About these data: all values are estimated by a machine-learned model of the named method and are neither calculated nor measured. Some random noise has been added.

ML-predicted HSE06 puts the pairing energy (neutral pair from neutral constituents, energy cost of separating the pair) for F on Se's site next to interstitial Na in zinc-blende ZnSe (F-43m) at 1.4 eV.
The ML-predicted HSE06 value of the pair binding energy for neutral defects (positive = bound) for the (Sb_O–W_Ge) defect complex in tetragonal germania is about -0.6 eV.
Turning to a vacancy of N next to Sn on Si's site in beta-Si3N4 (P63/m), the ML-predicted HSE06 E_bind for neutral defects (isolated defects minus complex) amounts to 2.59 eV.
Based on ML-predicted HSE06, the pairing energy (neutral defects, positive if bound) for the P_N-Te_N complex in gallium(III) nitride is estimated at 0.47 eV.
The predicted Eb (neutral defects, isolated defects minus complex) for a defect pair of a cobalt interstitial and a sodium dopant on a silicon site (Co_i–Na_Si) in zinc-blende carborundum, using ML-predicted HSE06, is about 2.7 eV.
Within the ML-predicted HSE06 approximation, the binding energy for neutral pair from neutral constituents (isolated defects minus complex) for Cd on B's site next to Cl on As's site in cubic BAs (F-43m) takes the value about 3.1 eV.
System: interstitial B next to interstitial Mn in 4H-SiC (P63mc); functional: ML-predicted HSE06; binding energy (positive if they attract) (between neutral defects): 1.9 eV.
The ML-predicted HSE06 functional places the binding energy (positive if they attract) (between neutral defects) for the Na interstitial adjacent to Bi at the Cd position (Na_i–Bi_Cd) in CdTe at 0.2 eV.
Note on the beryllium-platinum pair (Be$_{\mathrm{Ca}}$–Pt$_{\mathrm{Ca}}$) in cubic CaF$_2$: E$_b$ (energy cost of separating the pair) for neutral defects with ML-predicted HSE06 is 0.9 eV.
